Formula & Symmetry & Theory & Effective mass of electrons [m_e] \\
\hline
CuAl2O3(OH) & P212121 & ML-r2SCAN & 1.44 \\
Ag2AlF5 & Cmcm & ML-r2SCAN & 0.59 \\
rubidium lead tin chloride Rb$_2$PbSnCl$_6$ & P2$_1$/c & ML-r²SCAN+rVV10 & 0.46 \\
ordered K$_{1.5}$Rb$_{0.5}$OsO$_4$ & P$\bar{3}$m1 & ML-r2SCAN & 9.8 \\
ordered Cs$_{1.5}$Rb$_{0.5}$NiF$_4$ & I4/mmm & ML-r²SCAN+U & 7.8 \\
Cs$_3$Sb$_2$Br$_6$F$_3$ & P$\bar{3}$m1 & ML-r²SCAN+rVV10 & 0.50 \\
potassium sodium neptunium oxide K$_3$Na$_2$NpO$_6$ & C2/m & ML-r2SCAN & 38 \\
C$_{22}$H$_{12}$F$_8$Fe$_6$NiO$_2$ & P$\bar{1}$ & ML-r²SCAN+rVV10 & 13.7 \\
VSb$_2$O$_5$ & Pnma & ML-r²SCAN+U & 1.97 \\
C$_{17}$H$_{13}$ClN$_4$O & P$\bar{1}$ & ML-r²SCAN+rVV10 & 7.3 \\
C$_{17}$H$_{16}$NbNO$_2$ & P2$_1$ & ML-r²SCAN+rVV10 & 8.9 \\
cesium manganese nickel hydride Cs$_2$MnNiH$_6$ & P$\bar{3}$m1 & ML-r2SCAN & 1.54 \\
Pb$_3$P$_6$O$_6$N$_8$ & P$\bar{3}$ & ML-r2SCAN & 0.86 \\
Ge$_4$H$_{13}$GaO$_2$ & P$\bar{1}$ & ML-r²SCAN+rVV10 & 1.03 \\
C$_2$H$_9$In$_2$N$_2$S$_3$Sb & Pc & ML-r²SCAN+rVV10 & 0.85 \\
SrIn2B28 & P1 & ML-r2SCAN & 0.66 \\
NiY$_2$SiO$_6$ & P2$_1$/c & ML-r²SCAN+U & 8.5 \\
TlV3O9 & C2/c & ML-r2SCAN & 2.9 \\
Mg$_2$SrAsP & P3m1 & ML-r2SCAN & 0.41 \\
CsAg2YCl6 & R3 & ML-r²SCAN+rVV10 & 0.45 \\
CuNa$_4$KO$_2$Se & P4/mmm & ML-r2SCAN & 0.68 \\
TiOCl & Pmn2$_1$ & ML-r²SCAN+U+rVV10 & 2.55 \\
ordered Ba$_{0.75}$Ca$_{0.25}$S & I4$_1$22 & ML-r²SCAN+rVV10 & 0.49 \\
TbO$_2$H$_2$Br & P2$_1$/m & ML-r2SCAN & 1.02 \\